Output of a DFT surrogate for possibly hypothetical materials (not calculations)

When the Mg impurity in Ag at T = 600 K is calculated with ML-r2SCAN, the free energy of segregation to grain boundaries is -0.14 eV. We ran ML-r2SCAN on the Mn impurity in Al at T = 400 K and found that its free energy of segregation to grain boundaries is -0.10 eV. When Ba in Ru at 750 K is calculated with ML-r2SCAN, the free energy of segregation to grain boundaries is -1.90 eV. We ran ML-r2SCAN on the B impurity in Rh at T = 800 K and found that its free energy of segregation to grain boundaries is -1.14 eV. We ran ML-r2SCAN on La in Ag at 400 K and found that its free energy of segregation to grain boundaries is -1.00 eV. We ran ML-r2SCAN on Au in Cu at 900 K and found that its free energy of segregation to grain boundaries is -0.32 eV. We ran ML-r2SCAN on the C impurity in Al at T = 450 K and found that its free energy of segregation to grain boundaries is -0.51 eV. We ran ML-r2SCAN on the Be impurity in Ti at T = 550 K and found that its free energy of segregation to grain boundaries is -0.39 eV. When the In impurity in Pt at T = 750 K is calculated with ML-r2SCAN, the free energy of segregation to grain boundaries is -0.16 eV. When Mg in Ni at 800 K is calculated with ML-r2SCAN, the free energy of segregation to grain boundaries is -0.55 eV. We ran ML-r2SCAN on the Ni impurity in Au at T = 600 K and found that its free energy of segregation to grain boundaries is -0.17 eV. When the Bi impurity in Pd at T = 550 K is calculated with ML-r2SCAN, the free energy of segregation to grain boundaries is -0.42 eV. We ran ML-r2SCAN on the Se impurity in Cu at T = 850 K and found that its free energy of segregation to grain boundaries is -0.78 eV. We ran ML-r2SCAN on the P impurity in Cu at T = 650 K and found that its free energy of segregation to grain boundaries is -0.85 eV. When N in Ir at 750 K is calculated with ML-r2SCAN, the free energy of segregation to grain boundaries is -1.12 eV. When Sn in Cu at 450 K is calculated with ML-r2SCAN, the free energy of segregation to grain boundaries is -0.63 eV. When the V impurity in Pd at T = 450 K is calculated with ML-r2SCAN, the free energy of segregation to grain boundaries is -0.10 eV. We ran ML-r2SCAN on the Na impurity in Mo at T = 600 K and found that its free energy of segregation to grain boundaries is -1.15 eV. When the Zn impurity in Au at T = 900 K is calculated with ML-r2SCAN, the free energy of segregation to grain boundaries is -0.19 eV. When the Zr impurity in Ni at T = 500 K is calculated with ML-r2SCAN, the free energy of segregation to grain boundaries is -1.15 eV. When In in Ti at 850 K is calculated with ML-r2SCAN, the free energy of segregation to grain boundaries is -0.23 eV. We ran ML-r2SCAN on Br in hcp Co at 850 K and found that its free energy of segregation to grain boundaries is -1.08 eV. We ran ML-r2SCAN on the Ba impurity in W at T = 700 K and found that its free energy of segregation to grain boundaries is -3.07 eV. When the Pb impurity in Rh at T = 450 K is calculated with ML-r2SCAN, the free energy of segregation to grain boundaries is -0.90 eV.